Rough figures, taken from calculations and perturbed at random

formula, space group, case, theory, remark, result
4H-silicon carbide, -, Al_Si-C_i, approximate HSE06, -, complex binding energy for Al_Si× + C_i•• + h⁺ -> (Al_Si–C_i)••• (positive if bound) 1.67 eV
AlN (aluminum nitride), -, Sc_Al-Sc_Al, approximate HSE06, -, complex binding energy for Sc_Al× + Sc_Al× + e⁻ -> (Sc_Al–Sc_Al)′ (positive if bound) 0.14 eV
ordered Hf0.5Zr0.5O2, Pc, "C_O-Vac_O, ordered alloy structure", approximate HSE06, the host may rearrange around C_O–v_O(+8); C_O–v_O(+8) may not be converged; the host may rearrange around C_O–v_O(+6); C_O–v_O(+6) may not be converged, charge-state transition level (+8/+6) referenced to the VBM 2.46 eV
c-indium oxide, -, Ge_In-F_i, approximate HSE06, Ge_In–F_i can rearrange into a lower defect, charge-state transition level (+1/0) referenced to the VBM 0.7 eV